Machine-learning estimates, not calculations

Task: estimate the surrogate HSE06 result for interstitial Be next to interstitial O in β-Ga2O3.
Answer: neutral complex dissociation energy 4.4 eV

Q: What does ML-estimated HSE06 give for Ba on Zr's site next to Sn on Zr's site in monoclinic ZrO2 (remark: shallow levels aren't counted)?
A: The transition level above valence band (+1/0) is 0.65 eV.

Task: estimate the ML-HSE06 hybrid DFT result for the complex formed by a substitutional Ca impurity at the Ga site and vanadium in an interstitial position in gallium(III) nitride (remark: shallow levels aren't counted).
Answer: trap level Et − Ev (2+/+) 1.82 eV

Task: estimate the estimated HSE06 result for a complex of a Mn_i interstitial and interstitial nitrogen in HfO2 (space group Pca21).
Answer: binding energy for Mn_i(+2) + N_i(-1) → Mn_i–N_i(+1) 1.21 eV

Q: What does surrogate HSE06 give for the I_O-Se_O complex in α-Al2O3 (space group R-3c)?
A: The binding energy (positive if they attract) (I_O(+1) + Se_O(0) → I_O–Se_O(+1)) is 0.47 eV.

Task: estimate the ML-HSE06 result for the nearest-neighbour configuration of Y substituting for La and C occupying one O site in hexagonal La2O3 (space group P-3m1) (remark: shallow levels aren't counted).
Answer: transition level for +2/0 relative to the VBM 3.08 eV

Q: What does ML-HSE06 give for a nearest-neighbor pair of a lithium interstitial and substitutional tantalum on the zirconium sublattice in Hf0.5Zr0.5O2 in hafnia's polar orthorhombic form, with Hf and Zr in alternate (001) planes?
A: The complex binding energy, Ta_Zr(-3) + Li_i(0) → Ta_Zr–Li_i(-3) is 0.89 eV.

Q: What does estimated HSE06 give for a N_i interstitial beside a Mg atom occupying a Zn site in B4 ZnO (remark: shallow levels aren't counted)?
A: The (0/-1) level measured from the valence band maximum is 1.77 eV.

Q: What does surrogate HSE06 give for a Ni atom at an interstitial site beside a Ge vacancy in Ge-I?
A: The charge-conserving binding energy for v_Ge(-2) + Ni_i(0) → v_Ge–Ni_i(-2) is 1.31 eV.

Q: What does ML-estimated HSE06 give for Zn on Ga's site next to interstitial O in InGaZnO4 (space group P2/m) (an ordered alloy)?
A: The binding energy in the neutral charge state is 0.85 eV.

Task: estimate the ML-estimated HSE06 result for the nearest-neighbour pair of an interstitial Fe atom and the F interstitial in zinc-blende SiGe (an ordered alloy) (remark: shallow levels aren't counted).
Answer: transition level above valence band (+2/+1) 0.04 eV

Task: estimate the estimated HSE06 result for Mn on Al's site next to Sn on Al's site in wurtzite AlN.
Answer: binding energy (positive if they attract) (between neutral defects) 3.01 eV

Task: estimate the surrogate HSE06 result for Cu on C's site next to Pt on Si's site in 4H-SiC.
Answer: pair binding energy (Cu_C(-1) + Pt_Si(-1) → Cu_C–Pt_Si(-2)) 1.43 eV

Q: What does ML-estimated HSE06 give for As on F's site next to Y on Ca's site in cubic CaF2 (remark: shallow levels aren't counted)?
A: The depth of the +5/+4 level below the CBM is 7.52 eV.

Task: estimate the ML-HSE06 result for a vacancy left by a missing Al atom and Be on the La sublattice on neighbouring sites in rhombohedral LaAlO3 (space group R-3c) (remark: shallow levels aren't counted).
Answer: energy of the +1/0 transition below the conduction band bottom 4.59 eV

Q: What does ML-estimated r2SCAN give for P_int in the +3 charge state in WSe2 (bulk 2H)?
A: The migration enthalpy is 1.37 eV.

Q: What does surrogate r2SCAN give for Be_int carrying total charge +2 in ZnSe (zinc-blende)?
A: The kinetic barrier to long-range diffusion is 0.72 eV.

Q: What does surrogate HSE06 give for Zr at a site normally held by Ge as a nearest neighbour of In substituting for Ge in rutile GeO2?
A: The neutral binding energy is 0.1 eV.

Q: What does ML-predicted r2SCAN give for the -1 state of diffusing Bi interstitials in LiTaO3 (rhombohedral)?
A: The migration barrier is 0.93 eV.

Task: estimate the ML-predicted HSE06 result for a nearest-neighbor pair of a silicon atom occupying an antimony site and chlorine in place of one antimony atom in zinc-blende GaSb.
Answer: binding energy (positive if they attract) (between neutral defects) 0.71 eV

Q: What does ML-HSE06 give for Ca at a site normally held by Ga and a single Cl atom replacing As side by side in CuAu-I ordered InGaAs2 (space group P-4m2) (an ordered alloy)?
A: The binding energy of the complex formed via Ca_Ga(-1) + Cl_As(+2) → Ca_Ga–Cl_As(+1) is 1.2 eV.

Q: What does estimated r2SCAN give for vacancy-mediated Hf diffusion in ZnTe (space group F-43m) (zinc-blende, on Zn's site, paired with a vacancy of Zn, charge -2)?
A: The hopping barrier for long-range diffusion is 1.57 eV.

Task: estimate the estimated HSE06 result for the O_N substitutional defect immediately neighbouring one N atom in place of a host Si atom in orthorhombic Si2N2O.
Answer: fixed-charge binding energy (q = 0) 3.23 eV

Task: estimate the ML-HSE06 result for O on the N site beside Hf on the B site in cubic BN (remark: shallow levels aren't counted).
Answer: 0/-2 transition level relative to the CBM (downward) 0.56 eV

Task: estimate the surrogate HSE06 result for Be in place of one In atom next to a missing In atom in bixbyite In2O3 (remark: shallow levels aren't counted).
Answer: ε(0/-1) measured down from the conduction band edge 0.88 eV

Q: What does ML-predicted HSE06 give for the Nb-on-Sn substitution as a nearest neighbour of the Na interstitial in rutile SnO2?
A: The binding energy (positive if they attract) (Nb_Sn(+1) + Na_i(+1) → Nb_Sn–Na_i(+2)) is -0.25 eV.

Q: What does ML-predicted HSE06 give for the F_i-K_i pair in alpha-quartz SiO2 (remark: shallow levels aren't counted)?
A: The transition level above valence band (+1/0) is 0.93 eV.

Task: estimate the surrogate r2SCAN result for arsenic migration by the vacancy mechanism in Y3Al5O12 (space group Ia-3d) (garnet, on O's site, paired with a vacancy of O, charge -1).
Answer: migration enthalpy 3.41 eV

Task: estimate the ML-estimated HSE06 result for Ta at a site normally held by Si and In occupying one Zr site on neighbouring sites in zircon, ZrSiO4.
Answer: charge-conserving binding energy for In_Zr(0) + Ta_Si(+1) → In_Zr–Ta_Si(+1) 0.21 eV

Task: estimate the ML-predicted HSE06 result for Be on Mg's site next to P on Mg's site in rock-salt MgO (remark: shallow levels aren't counted).
Answer: thermodynamic charge transition level (-1/-2) from the valence band 6.01 eV

Task: estimate the estimated HSE06 result for a complex of Al at an In site and As replacing an In atom in zinc-blende InP.
Answer: stabilization energy of the pair in Al_In(0) + As_In(0) → Al_In–As_In(0) 0.07 eV

Task: estimate the estimated HSE06 result for a nearest-neighbor pair of an extra, interstitial F atom and an extra, interstitial Cu atom in anatase TiO2.
Answer: energy released by the reaction Cu_i(+2) + F_i(0) → Cu_i–F_i(+2) 0.25 eV